Rough figures, taken from calculations and perturbed at random.

Entry for Al-vacancy-assisted migration of Al-site Hf in corundum Al2O3 (q = -2): approximate r²SCAN upper bound on the migration barrier (in all three dimensions) = about 2.83 eV.
The upper bound on the migration barrier (in all three dimensions) that approximate r²SCAN assigns to S hopping between interstitial positions in zircon-type ZrSiO4 (q = +2) is about 1.79 eV.
In the approximate r²SCAN description of vanadium hopping between interstitial positions in ordered zinc-blende In0.5Ga0.5As (q = +2, unpaired electrons: 3), the upper bound on the migration barrier (in all three dimensions) is about 1.2 eV.
The value we adopt for the approximate r²SCAN upper bound on the migration barrier (in all three dimensions) of F migration by the vacancy mechanism in Ga2O3 (C2/m, β-phase, on O's site, paired with a vacancy of O, charge +1) is 4.11 eV.
Estimated upper bound on the migration barrier (in all three dimensions) for Zn hopping between interstitial positions in wurtzite BeO (q = +2) (approximate r²SCAN): 1.5 eV.
For S migration by the interstitial mechanism in Si2N2O (Cmc21, orthorhombic, charge 0), we find the approximate r²SCAN upper bound on the migration barrier (in all three dimensions) to be 3.11 eV.
For Pd hopping between interstitial positions in rutile GeO2 (q = +2), the upper bound on the migration barrier (in all three dimensions) expected from approximate r²SCAN is 1.97 eV.
For Mn hopping between interstitial positions in polar orthorhombic HfO2 (q = +3, unpaired electrons: 4) (remark: r2SCAN's barrier changed by +0.44 eV from the smaller supercell to the larger, so it may not be converged in the cell's size), the approximate r²SCAN upper bound on the migration barrier (within the (0 1 0) plane) is 2.4 eV.
According to approximate r²SCAN, the upper bound on the migration barrier (in all three dimensions) for Pt hopping between interstitial positions in ZnO (q = +1, unpaired electrons: 1) equals about 0.95 eV.
Approximate r²SCAN predicts the upper bound on the migration barrier (in all three dimensions) for Ti-vacancy-assisted migration of Ti-site Cr in C54 TiSi2 to be about 4.88 eV.
The upper bound on the migration barrier (in all three dimensions) for Mg hopping between interstitial positions in β-Ga2O3 (q = +2), according to approximate r²SCAN, is about 1.22 eV.
Checked the approximate r²SCAN upper bound on the migration barrier (in all three dimensions) for Ni hopping between interstitial positions in rutile GeO2 (q = +2, unpaired electrons: 2) (remark: By the program's test, r2SCAN's top is a crossing of two electronic states, and not a smooth saddle) and got about 3.14 eV.
If you need the upper bound on the migration barrier (in all three dimensions) for Fe migration by the interstitial mechanism in TiO2 (P42/mnm, rutile, charge +3, unpaired electrons: 3) (remark: The test that the top is a first-order saddle didn't settle; If the spin changes on the way, to 5 unpaired electrons, the barrier in r2SCAN could be as low as 0.20 eV; In HSE06 the form with 5 unpaired electrons is 0.30 eV lower, and its own barrier is 0.24 eV), approximate r²SCAN gives about 1.96 eV.
Note on Na hopping between interstitial positions in ordered zinc-blende In0.5Ga0.5As (q = +1): upper bound on the migration barrier (in all three dimensions) with approximate r²SCAN is about 0.53 eV.
At the approximate r²SCAN level, the upper bound on the migration barrier (in all three dimensions) for Ti hopping between interstitial positions in wurtzite BeO (q = +2, unpaired electrons: 2) is about 1.76 eV.
Question: For S-vacancy-assisted migration of S-site Cl in bulk 2H-WS2 (q = +1) (remark: At the highest saddle the closed shell isn't the lowest electronic state), what is the upper bound on the migration barrier (in all three dimensions) in approximate r²SCAN? Answer: 5.7 eV.
